Formula & Space group & Functional & Result \\
\hline
La$_3$Zr$_5$Ni$_4$Pt$_2$ & Pmmm & ML-r2SCAN & average linear thermal expansion coefficient at 300 K 9.0 ppm/°C \\
V$_2$O$_5$ & C2/c & ML-r2SCAN & average linear thermal expansion coefficient at 300 K 8.6 ppm/°C \\
Zn$_4$Al$_3$ & P6$_3$/mcm & ML-r2SCAN, quasi-harmonic to first order & α$_V$/3 at 300 K (r2SCAN) 21.2 ppm/°C \\
ZrAl$_9$Fe$_3$B$_2$Mo$_3$ & P3m1 & ML-r2SCAN, quasi-harmonic to first order & α$_V$/3 at 300 K (r2SCAN) 8.4 ppm/°C \\
Sc$_6$Ti$_{10}$C$_{15}$ & Im-3m & ML-r2SCAN, quasi-harmonic to first order & α$_V$/3 at 300 K (r2SCAN) 7.1 ppm/°C \\
Mg$_6$Ga$_{16}$Ge$_7$ & Fm-3m & ML-r2SCAN, quasi-harmonic to first order & α$_V$/3 at 300 K (r2SCAN) 20.0 ppm/°C \\
Mn$_5$Ga$_2$B$_3$ & Cmcm & ML-r2SCAN, quasi-harmonic to first order & α$_V$/3 at 300 K (r2SCAN) 12.5 ppm/°C \\
ScMg$_2$Co & P4mm & ML-r2SCAN, quasi-harmonic to first order & α$_V$/3 at 300 K (r2SCAN) 15.0 ppm/°C \\
Sr$_3$YRhO$_6$ & C2/c & ML-r2SCAN & average linear thermal expansion coefficient at 300 K 10.9 ppm/°C \\
Bi5O7Br & Cmce & ML-r2SCAN & average linear thermal expansion coefficient at 300 K 14.4 ppm/°C \\
CdSb$_2$Se$_2$S$_2$ & C2/m & ML-r2SCAN+rVV10 & average linear thermal expansion coefficient at 300 K 13.9 ppm/°C \\
Cs$_2$Te$_3$ & Cmc2$_1$ & ML-r2SCAN, quasi-harmonic to first order & α$_V$/3 at 300 K (r2SCAN) 28.0 ppm/°C \\
Ga$_{10}$Si$_2$Se$_{19}$ & P1 & ML-r2SCAN, quasi-harmonic to first order & α$_V$/3 at 300 K (r2SCAN) 9.9 ppm/°C \\
Re6Tc2W3N4 & P4 & ML-r2SCAN, quasi-harmonic to first order & α$_V$/3 at 300 K (r2SCAN) 4.9 ppm/°C \\
CaP$_2$C$_{16}$ & Cmmm & ML-r2SCAN, quasi-harmonic to first order & α$_V$/3 at 300 K (r2SCAN) 5.0 ppm/°C \\
In18O21N4 & R32 & ML-r2SCAN, quasi-harmonic to first order & α$_V$/3 at 300 K (r2SCAN) 5.9 ppm/°C \\